| Crystal | Functional | Remark | Result |
|---|---|---|---|
| junction between AlAs1−xPx (x = 0.8125) and InxAl1−xP (x = 0.75) grown on GaAs(001) | ML-HSE06 + SOC | this method failed a lab check | barrier height for holes going from AlAs0.1875P0.8125 to In0.75Al0.25P -0.3 eV |
| junction between InxGa1−xAs (x = 0.125) and InxAl1−xP (x = 0.5625) grown on GaAs(110) | ML-HSE06 + SOC | this method failed a lab check | barrier height for holes going from In0.125Ga0.875As to In0.5625Al0.4375P 0.7 eV |
| In0.9375Ga0.0625As0.375P0.625/AlAs on InAs(001) | ML-HSE06 + SOC | this method failed a lab check | barrier height for holes going from In0.9375Ga0.0625As0.375P0.625 to AlAs 0.1 eV |
| Si0.0625Ge0.9375/Si on Si0.5Ge0.5(110) | ML-HSE06 + SOC | this method failed a lab check | barrier height for holes going from Si0.0625Ge0.9375 to Si 0.8 eV |
| Si0.125Ge0.875/Si0.46875Ge0.53125 on Ge(110) | ML-HSE06 + SOC | this method failed a lab check | barrier height for holes going from Si0.125Ge0.875 to Si0.46875Ge0.53125 0.2 eV |
| junction between ZnSe and GaAs1−xSbx (x = 0.3125) grown on InP(001) | ML-HSE06 + SOC | this method failed a lab check | barrier height for holes going from ZnSe to GaAs0.6875Sb0.3125 -1.1 eV |
| junction between InxGa1−xAs (x = 0.6875) and In0.25Al0.75As0.875P0.125 grown on InAs(001) | ML-HSE06 + SOC | this method failed a lab check | barrier height for holes going from In0.6875Ga0.3125As to In0.25Al0.75As0.875P0.125 0.2 eV |
| junction between In0.8125Ga0.1875As0.8125Sb0.1875 and InAs1−xPx (x = 0.75) grown on InAs(001) | ML-HSE06 + SOC | this method failed a lab check | barrier height for holes going from In0.8125Ga0.1875As0.8125Sb0.1875 to InAs0.25P0.75 0.4 eV |
| MgS/Si0.90625Sn0.09375 on GaAs(001) | ML-HSE06 + SOC | this method failed a lab check | barrier height for holes going from MgS to Si0.90625Sn0.09375 -2.3 eV |
| junction between MgS and Al0.3125Ga0.6875As0.6875P0.3125 grown on AlAs0.25Sb0.75(110) | ML-HSE06 + SOC | this method failed a lab check | barrier height for holes going from MgS to Al0.3125Ga0.6875As0.6875P0.3125 -2.1 eV |
| junction between InxGa1−xAs (x = 0.0625) and ZnSe grown on GaSb(001) | ML-HSE06 + SOC | this method failed a lab check | barrier height for holes going from In0.0625Ga0.9375As to ZnSe 0.8 eV |
| InAs0.0625P0.9375/In0.5Al0.25Ga0.25As on InP(110) | ML-HSE06 + SOC | this method failed a lab check | barrier height for holes going from InAs0.0625P0.9375 to In0.5Al0.25Ga0.25As -0.3 eV |
| In0.5625Ga0.4375As/Cd0.4375Mg0.5625Se on InP(001) | ML-HSE06 + SOC | this method failed a lab check | barrier height for holes going from In0.5625Ga0.4375As to Cd0.4375Mg0.5625Se 1.3 eV |
| GaAs/In0.25Al0.75As0.75P0.25 on GaAs(001) | ML-HSE06 + SOC | this method failed a lab check | barrier height for holes going from GaAs to In0.25Al0.75As0.75P0.25 0.5 eV |
| InAs/In0.875Ga0.125As0.6875P0.3125 on AlSb(110) | ML-HSE06 + SOC | this method failed a lab check | barrier height for holes going from InAs to In0.875Ga0.125As0.6875P0.3125 0.0 eV |
| junction between AlxGa1−xN (x = 0.0625) and In0.0625Al0.8125Ga0.125N grown on Cd0.125Zn0.875O(0001) | ML-HSE06 + SOC | this method failed a lab check | barrier height for holes going from Al0.0625Ga0.9375N to In0.0625Al0.8125Ga0.125N 0.3 eV |
| junction between CdTe and HgxCd1−xTe (x = 0.25) grown on ZnTe(001) | ML-HSE06 + SOC | this method failed a lab check | barrier height for holes going from CdTe to Hg0.25Cd0.75Te -0.1 eV |
| junction between HgxMg1−xSe (x = 0.0625) and In0.0625Ga0.9375As0.375Sb0.625 grown on Hg0.4375Mg0.5625Se(001) | ML-HSE06 + SOC | this method failed a lab check | barrier height for holes going from Hg0.0625Mg0.9375Se to In0.0625Ga0.9375As0.375Sb0.625 -2.0 eV |
| AlAs0.625P0.375/Al0.625Ga0.375As0.8125Sb0.1875 on GaAs(001) | ML-HSE06 + SOC | this method failed a lab check | barrier height for holes going from AlAs0.625P0.375 to Al0.625Ga0.375As0.8125Sb0.1875 -0.7 eV |
| Si0.9375Ge0.0625/Si0.34375Ge0.65625 on Si(001) | ML-HSE06 + SOC | this method failed a lab check | barrier height for holes going from Si0.9375Ge0.0625 to Si0.34375Ge0.65625 -0.6 eV |
| In0.1875Al0.1875Ga0.625As/In0.6875Ga0.3125As on GaAs(001) | ML-HSE06 + SOC | this method failed a lab check | barrier height for holes going from In0.1875Al0.1875Ga0.625As to In0.6875Ga0.3125As -0.3 eV |
| junction between InxGa1−xAs (x = 0.75) and In0.1875Al0.8125As0.8125P0.1875 grown on InP(001) | ML-HSE06 + SOC | this method failed a lab check | barrier height for holes going from In0.75Ga0.25As to In0.1875Al0.8125As0.8125P0.1875 0.4 eV |
| junction between InxAl1−xSb (x = 0.125) and In0.25Al0.75As0.5Sb0.5 grown on InAs(001) | ML-HSE06 + SOC | this method failed a lab check | barrier height for holes going from In0.125Al0.875Sb to In0.25Al0.75As0.5Sb0.5 0.3 eV |
| GaAs0.3125Sb0.6875/InAs0.125P0.875 on InP(001) | ML-HSE06 + SOC | this method failed a lab check | barrier height for holes going from GaAs0.3125Sb0.6875 to InAs0.125P0.875 0.9 eV |
| junction between ZnSe and ZnxCd1−xSe (x = 0.4375) grown on Zn0.625Cd0.375Se(001) | ML-HSE06 + SOC | this method failed a lab check | barrier height for holes going from ZnSe to Zn0.4375Cd0.5625Se 0.1 eV |
| In0.3125Ga0.6875Sb/In0.4375Ga0.5625Sb on InAs(001) | ML-HSE06 + SOC | this method failed a lab check | barrier height for holes going from In0.3125Ga0.6875Sb to In0.4375Ga0.5625Sb 0.0 eV |
| junction between ZnSe and Hg0.0625Zn0.9375Se0.9375Te0.0625 grown on GaAs(001) | ML-HSE06 + SOC | this method failed a lab check | barrier height for holes going from ZnSe to Hg0.0625Zn0.9375Se0.9375Te0.0625 -0.2 eV |
| junction between GaSb and InxAl1−xSb (x = 0.0625) grown on In0.8125Ga0.1875Sb(001) | ML-HSE06 + SOC | this method failed a lab check | barrier height for holes going from GaSb to In0.0625Al0.9375Sb 0.5 eV |
| ZnSe0.875Te0.125/Al0.5Ga0.5As0.6875P0.3125 on GaAs(001) | ML-HSE06 + SOC | this method failed a lab check | barrier height for holes going from ZnSe0.875Te0.125 to Al0.5Ga0.5As0.6875P0.3125 -0.3 eV |
| junction between Si1−xSnx (x = 0.03125) and Si1−xGex (x = 0.9375) grown on Ge(001) | ML-HSE06 + SOC | this method failed a lab check | barrier height for holes going from Si0.96875Sn0.03125 to Si0.0625Ge0.9375 -0.4 eV |
| junction between In0.5Al0.5As0.375P0.625 and In0.25Al0.25Ga0.5As0.8125Sb0.1875 grown on GaP0.875Sb0.125(001) | ML-HSE06 + SOC | this method failed a lab check | barrier height for holes going from In0.5Al0.5As0.375P0.625 to In0.25Al0.25Ga0.5As0.8125Sb0.1875 -0.8 eV |
| junction between CdxMg1−xTe (x = 0.5625) and HgxCd1−xTe (x = 0.625) grown on CdTe(001) | ML-HSE06 + SOC | this method failed a lab check | barrier height for holes going from Cd0.5625Mg0.4375Te to Hg0.625Cd0.375Te -0.6 eV |